1. RbNa₂TaSe₄ (rubidium sodium tantalum selenide) (I-42m, No. 121), (001)-oriented surface: ML-r2SCAN+rVV10 ionization energy 5.42 eV
2. glassy As₆S₈₁Si₁₃: ML-r2SCAN+D3 (remark: a learned potential made the glass) estimated energy gap excluding band tails 2.55 eV
3. glassy Si₀.₉Al₀.₁OxNy (N/(N+O) = 0.39): ML-r2SCAN+rVV10 (remark: a learned potential made the glass) Young's modulus 143 GPa
4. monolayer BiOCl on TiC(100): ML-r2SCAN+rVV10 unrelaxed work of adhesion 0.33 J/m2
5. Sc2CrVO8 (F222): ML-HSE06 estimated band-gap energy 1.89 eV
6. crystalline Zr₃MoC₄ deposited on Al₂O₃: ML-r2SCAN (remark: a learned potential made the glass; this method failed a lab check) effective work function 3.91 eV
7. Cu₂NiGe (copper nickel germanide) (P-3m1, No. 164): ML-r2SCAN, quasi-harmonic to first order α_V/3 at 300 K (r2SCAN) 17.8 ×10⁻⁶ K⁻¹
8. glassy Si₀.₃₄B₀.₁₉C₀.₄₇ (2.308 g/cm3): ML-r2SCAN+rVV10 (remark: a learned potential made the glass) Young's modulus 209 GPa
9. InGa₂As₃ (indium gallium arsenide) (Cc, No. 9), substitutional Ba on the In site: an ML model of the study of a defect (r2SCAN+rVV10, against HSE06's band edges) (remark: further charges may be stable) formation energy of the defect with the Fermi level at mid-gap, under growth conditions that favour it 3.11 eV
10. SrLa₂B₁₀O₁₉ (C2, No. 5), Sr vacancy (Vac_{Sr}) diffusion, ion charge: 2, path: the easiest: ML-HSE06 on a learned potential's paths activation barrier for hopping 3.37 eV
11. Sc2TiN3 (I4/mmm), neutral N vacancy, N-rich: ML-r2SCAN ΔE_f 3.70 eV
12. potassium metatitanate (Cmcm, No. 63), substitutional N on the Ti site: ML-HSE06 (remark: further charges may be stable) charge-state transition level (1+/0) referenced to the VBM 2.15 eV
13. MnSc₇V₈O₃₂ (manganese scandium vanadium oxide) (P1, No. 1): ML-r2SCAN static dielectric constant ε_0 19.0
14. Zn₃Hg₃Te₂I₈ (I-4m2, No. 119): ML-r2SCAN+rVV10 average electron effective mass 0.242 m0
15. Li2BaSrAsP (P3m1): ML-r2SCAN α_V/3 at 300 K 17.0 ×10⁻⁶ K⁻¹
16. I41/amd Sn(110) on Fd-3m C(111): ML-r2SCAN+rVV10 with HSE06 band edges (remark: this method failed a lab check) n-type barrier height 4.20 eV
17. Ta₂Ni₂Rh intermetallic (P4/mbm, No. 127): ML-r2SCAN B_0 249 GPa
18. Sr2Ca2Sb2O (I4/mmm): ML-r2SCAN B_0 49.2 GPa
19. antifluorite potassium telluride, substitutional F on the Te site: ML-r2SCAN+rVV10 with HSE06 band edges (remark: further charges may be stable) charge-state transition level (1+/0) referenced to the VBM 2.13 eV
20. Ba₄Al₄Fe₁₁HO₂₁ (I-4m2, No. 119): ML-r2SCAN shear modulus G 44.7 GPa
21. Li2BF6 (Immm): ML-r2SCAN+U hole effective mass 8.1 m0
22. CuCrIrO₆ (copper chromium iridium oxide) (P-31c, No. 163): ML-r2SCAN estimated band-gap energy 0.00 eV
23. sodium dineptunate (Imma, No. 74): ML-r2SCAN average electron effective mass 3.0 m0
24. Pnma Ir2Si(001) on Fm-3m K2S(111): ML-r2SCAN+rVV10 with HSE06 band edges (remark: this method failed a lab check) n-type barrier height 1.26 eV
25. Li₂Mg₃ZrBe₃Si₆N₁₄ (Pmn2₁, No. 31): ML-r2SCAN α_V/3 at 300 K 4.8 ×10⁻⁶ K⁻¹
26. PZT 50/50 (I4mm, No. 107), substitutional Al on the Zr site: ML-r2SCAN with HSE06 band edges (remark: further charges may be stable) charge-state transition level (0/1-) referenced to the VBM 0.26 eV
27. Ba₂HgWO₆ (barium mercury tungsten oxide) (Fm-3m, No. 225): ML-r2SCAN+rVV10 estimated band-gap energy 2.49 eV
28. Pb3CdBr8 (P63mc): ML-HSE06+D3 estimated band-gap energy 3.66 eV
29. GaSiAsO₅ (C2, No. 5): ML-HSE06 estimated band-gap energy 5.61 eV
30. MnZrSe₃ (manganese zirconium selenide) (R-3, No. 148): ML-HSE06 estimated band-gap energy 1.43 eV
31. Hf (P63/mmc), dilute Ti solute: ML-r2SCAN enthalpy of dissolution of the solute from its elemental form 0.21 eV
32. Cs₃Si₂PtSe₂ (C222, No. 21): ML-r2SCAN ΔE_f -0.86 eV/atom